Approximate values from a learned model for materials that may not exist

[ML-r2SCAN] orthorhombic Ca2Cu9Au (space group Cmmm, orthorhombic): C_abs/V of a small sphere in water (700–1350 nm) = 3.72 μm²/μm³
[ML-r2SCAN] monoclinic Li6Pd2Sb (space group C2/m, monoclinic): C_abs/V of a small sphere in water (700–1350 nm) = 7.45 μm²/μm³
[ML-r2SCAN] orthorhombic Ru3Cu4 (space group Pnma, orthorhombic): C_abs/V of a small sphere in water (700–1350 nm) = 2.42 μm²/μm³
[ML-r2SCAN] BaAlZnSi2 (space group I-4m2): C_abs/V of a small sphere in water (700–1350 nm) = 5.47 μm²/μm³
[ML-r2SCAN] rhombohedral Zr2NbTaV4 (space group R3m, rhombohedral): C_abs/V of a small sphere in water (700–1350 nm) = 3.67 μm²/μm³
[ML-r2SCAN] orthorhombic Sr3TiZn8 (space group Pnnm, orthorhombic): C_abs/V of a small sphere in water (700–1350 nm) = 4.84 μm²/μm³
[ML-r2SCAN] cubic RbIn2 (space group Pm-3m, cubic): C_abs/V of a small sphere in water (700–1350 nm) = 5.48 μm²/μm³
[ML-r2SCAN] rhombohedral Mg3ZrB2Ru5Au5 (space group R3m, rhombohedral): C_abs/V of a small sphere in water (700–1350 nm) = 4.65 μm²/μm³
[ML-r2SCAN] cubic V2WRe (space group Fm-3m, cubic): C_abs/V of a small sphere in water (700–1350 nm) = 4.10 μm²/μm³
[ML-r2SCAN] orthorhombic La4Fe2Sn2As3 (space group Pmmm, orthorhombic): C_abs/V of a small sphere in water (700–1350 nm) = 5.38 μm²/μm³
[ML-r2SCAN] orthorhombic Sr6InGa5 (space group Immm, orthorhombic): C_abs/V of a small sphere in water (700–1350 nm) = 6.01 μm²/μm³
[ML-r2SCAN] LaNi2In2 (space group P4/nmm): C_abs/V of a small sphere in water (700–1350 nm) = 6.28 μm²/μm³
[ML-r2SCAN] tetragonal Sr2NiAu4Si2 (space group I4/mmm, tetragonal): C_abs/V of a small sphere in water (700–1350 nm) = 6.81 μm²/μm³
[ML-r2SCAN] orthorhombic Mg4GeSn (space group Pmmm, orthorhombic): C_abs/V of a small sphere in water (700–1350 nm) = 1.08 μm²/μm³
[ML-r2SCAN] monoclinic AuLa3Ag4 (space group Cm, monoclinic): C_abs/V of a small sphere in water (700–1350 nm) = 5.17 μm²/μm³
[ML-r2SCAN] trigonal Zr3Sc10Zn9Pt5Rh (space group P31m, trigonal): C_abs/V of a small sphere in water (700–1350 nm) = 5.62 μm²/μm³
[ML-r2SCAN] tetragonal Sr2PtZn4Ga3 (space group P-4m2, tetragonal): C_abs/V of a small sphere in water (700–1350 nm) = 5.15 μm²/μm³
[ML-r2SCAN] tetragonal MgAl2AgIr2 (space group P4/nmm, tetragonal): C_abs/V of a small sphere in water (700–1350 nm) = 5.14 μm²/μm³
[ML-r²SCAN+rVV10] orthorhombic La3BaRh (space group C222_1, orthorhombic): C_abs/V of a small sphere in water (700–1350 nm) = 5.69 μm²/μm³
[ML-r2SCAN] orthorhombic Ti6Co5Sc (space group Immm, orthorhombic): C_abs/V of a small sphere in water (700–1350 nm) = 5.12 μm²/μm³
[ML-r2SCAN] tetragonal CaMg4Mn5 (space group P4/mmm, tetragonal): C_abs/V of a small sphere in water (700–1350 nm) = 4.65 μm²/μm³
[ML-r2SCAN] orthorhombic Ba2LaTi6C13O6 (space group Cmcm, orthorhombic): C_abs/V of a small sphere in water (700–1350 nm) = 8.08 μm²/μm³
[ML-r2SCAN] cubic ScCo7 (space group Fm-3m, cubic): C_abs/V of a small sphere in water (700–1350 nm) = 3.74 μm²/μm³
[ML-r2SCAN] Mo3Sb (space group P4/nmm): C_abs/V of a small sphere in water (700–1350 nm) = 3.16 μm²/μm³